{"compound": "RbI4", "space_group": "C2/m", "method": "ML-DFT-r2SCAN", "energy of formation [eV/atom]": -0.69}
{"compound": "CaGaFeNi14Sb3", "space_group": "P-62m", "system": "(30-32) facet", "method": "ML-DFT-r2SCAN", "work function [eV]": 4.22}
{"compound": "LaYO2(SiN2)", "space_group": "P3m1", "method": "ML-DFT-r2SCAN", "remark": "without LO-TO splitting", "top optical phonon [cm-1]": 907}
{"compound": "Y0.5Bi0.5InO3/CaSnO3, coherently strained to (001)-oriented SrTiO3", "method": "an ML model of a dielectric-dependent hybrid + SOC", "remark": "this method failed a lab check", "hole barrier from the first layer into the second [eV]": 1.79}
{"compound": "CeAl16VCr8", "space_group": "C2/m", "method": "ML-DFT-r2SCAN", "shear modulus [GPa]": 83}
{"compound": "Ni8PdS8", "space_group": "Fm-3m", "method": "ML-DFT-r2SCAN", "bulk modulus [GPa]": 120}
{"compound": "Zn2CoMo4Os6Pt", "space_group": "Cmmm", "system": "(0 0 1) facet", "method": "ML-DFT-r2SCAN", "surface energy [J/m2]": 2.28}
{"compound": "Mg2VB5", "space_group": "Cmcm", "method": "ML-DFT-r2SCAN", "shear modulus [GPa]": 134}
{"compound": "(Th,Sn)Ox-inserted amorphous SiO2/HfO2 (inserted cations: 50% Th, 50% Sn)", "method": "ML-DFT-r2SCAN", "remark": "a learned potential made the glass; this method failed a lab check; the HfO2 is largely crystalline", "threshold shift [V]": -0.207}
{"compound": "Sr2AgZn", "space_group": "P4/mmm", "system": "neutral Zn vacancy, Zn-rich", "method": "ML-r2SCAN+rVV10", "defect formation energy [eV]": 0.47}
{"compound": "a-Co-Zr-Sn (15 at.% Zr and 9 at.% Sn, balance Co)", "method": "ML-DFT-r2SCAN", "remark": "a learned potential made the glass; the modulus is about 15% above a fully relaxed glass's", "Young's modulus [GPa]": 126}
{"compound": "SrTi4O9", "space_group": "Pmmn", "system": "Sr migration by the vacancy mechanism, charge: 2, path: the easiest", "method": "ML-r2SCAN on a learned potential's paths", "migration barrier [eV]": 1.61}
{"compound": "GaAs0.6875Sb0.3125/In0.5625Ga0.4375As0.375Sb0.625, coherently strained to (110)-oriented GaSb", "method": "ML-HSE06 + SOC", "remark": "this method failed a lab check", "electron barrier from the first layer into the second [eV]": 0.36}
{"compound": "Mg2TiSe4", "space_group": "P4122", "system": "Ti_i", "method": "ML-DFT-HSE06", "remark": "further charges may be stable", "transition level above valence band (+1/0) [eV]": 1.49}
{"compound": "Sr3CaO4", "space_group": "Amm2", "method": "ML-PBE0", "electronic permittivity": 3.33}
{"compound": "melt-quenched amorphous S-N-H (24 at.% N and 11 at.% H, balance S, 2.273 g/cc)", "method": "ML-r2SCAN+rVV10", "remark": "a learned potential made the glass", "Young's modulus [GPa]": 31.7}